compound; space group; functional; result
ScTiSbO6; P42nm, #102; ML-r²SCAN+rVV10; hole mass 1.84 m_e
NbI2Cl2 (011) surface; Immm, #71; ML-r²SCAN+rVV10; ionization potential 6.35 eV
Mg6Cr2Cu4Sn4Pt3; P4/m, #83; ML-DFT-r2SCAN; bulk modulus 97 GPa
Ta5Pt; Cmmm, #65; ML-DFT-r2SCAN; resistivity at 300 K 20.8 μΩ cm